Surrogate-model predictions

α-Al2O3 (R-3c), W_Al-Zr_Al pair
functional: ML-predicted HSE06
E_B (neutral): 1.27 eV

3C-SiC, complex of yttrium substituting for silicon and a hydrogen interstitial
functional: ML-HSE06
charge-conserving binding energy for Y_Si(0) + H_i(+1) → Y_Si–H_i(+1): 1.31 eV

monoclinic HfO2, Te_O-Li_i complex
functional: ML-predicted HSE06
energy gain upon Te_O(0) + Li_i(+1) → Te_O–Li_i(+1): 0.3 eV

α-quartz SiO2 (P3221), Ga in place of one Si atom next to an Y atom occupying a Si site
functional: ML-estimated HSE06
binding energy with pair and constituents neutral: 1.19 eV